Machine-learning estimates, not calculations

Fm-3m Fe3Al(100) on P63/mmc Sr(10-11) / ML-predicted r2SCAN+rVV10 / work of separation (WoS) 1.81 J m⁻²
I41md TaP(103)/Cmcm Nb2B3(010) interface / ML-predicted r2SCAN+rVV10 / work of separation (WoS) 4.27 J m⁻²
Pbcn Rh2O3(001)/Ia-3 Ho2O3(110) interface / ML-predicted r2SCAN+rVV10 / work of separation (WoS) 1.9 J m⁻²
Fm-3m VN(100)/P42/mnm SnO2(100) interface / ML-predicted r2SCAN+rVV10 (remark: this method failed a lab check: work of separation) / work of separation (WoS) 1.51 J m⁻²
I4/mcm W2B(001)/Fd-3m HfW2(100) interface / ML-predicted r2SCAN+rVV10 / work of separation (WoS) 6.54 J m⁻²
R-3 Ba2BiSbO6(0001)/4H SiC(10-10) interface / ML-predicted r2SCAN+rVV10 / work of separation (WoS) 2.14 J m⁻²
I4/mmm SnF4(001)/I-4 ZnIn2Se4(100) interface / ML-predicted r2SCAN+rVV10 / work of separation (WoS) 0.22 J m⁻²
P6/mmm YB2(10-11) on I4/mmm MoSi2(001) / ML-predicted r2SCAN+rVV10 / work of separation (WoS) 2.73 J m⁻²
Im-3m Mo(100)/Fm-3m YP(100) interface / ML-predicted r2SCAN+rVV10 / work of separation (WoS) 2.66 J m⁻²
I4/mmm WSi2(110)/Fm-3m VH2(111) interface / ML-predicted r2SCAN+rVV10 / work of separation (WoS) 2.79 J m⁻²
Cmcm AgCuS(010)/P4/nmm BaHfN2(001) interface / ML-predicted r2SCAN+rVV10 / work of separation (WoS) 0.65 J m⁻²
P63/mmc Ti(10-11)/Pm-3m LuPd(100) interface / ML-predicted r2SCAN+rVV10 / work of separation (WoS) 3.57 J m⁻²
Pnma ZrPtGe(001)/R-3m TlErS2(0001) interface / ML-predicted r2SCAN+rVV10 (remark: this method failed a lab check: work of separation) / work of separation (WoS) 1.13 J m⁻²
Pnna BiNbO4(010) on R-3m Ba3As2O8(0001) / ML-predicted r2SCAN+rVV10 / work of separation (WoS) 0.74 J m⁻²
Ni(111) on BN(0001) (layered boron nitride structure) / ML-predicted r2SCAN+rVV10 (remark: this method failed its lab check) / interfacial cleavage energy 0.39 J m⁻²
Fm-3m Al(111)/P63/mmc Ti(10-11) interface / ML-predicted r2SCAN+rVV10 / work of separation (WoS) 3.5 J m⁻²
P-3m1 Ta2C(0001)/I4/mmm WSi2(001) interface / ML-predicted r2SCAN+rVV10 / work of separation (WoS) 4.88 J m⁻²
P-3m1 CaMg2As2(10-11)/Cmcm SnSe(010) interface / ML-predicted r2SCAN+rVV10 / work of separation (WoS) 0.55 J m⁻²
La(001)/Al2SiO5(001) interface / ML-predicted r2SCAN+rVV10 (remark: this method failed a lab check: a work of adhesion's change between two substrates) / interfacial cleavage energy 1.84 J m⁻²
P42/mnm FeGa3(001)/R-3m B(10-11) interface / ML-predicted r2SCAN+rVV10 / work of separation (WoS) 2.46 J m⁻²
C2/m TaSb2(10-1) on Cmcm CrB(021) / ML-predicted r2SCAN+rVV10 / work of separation (WoS) 2.83 J m⁻²
P63/mmc Tl(10-11)/Fm-3m PrH2(111) interface / ML-predicted r2SCAN+rVV10 / work of separation (WoS) 1.05 J m⁻²
P63/mmc Tc(0001)/P6/mmm ScB2(11-20) interface / ML-predicted r2SCAN+rVV10 / work of separation (WoS) 4.72 J m⁻²
P41212 TeO2(100) on Fm-3m Na2S(111) / ML-predicted r2SCAN+rVV10 / work of separation (WoS) 0.92 J m⁻²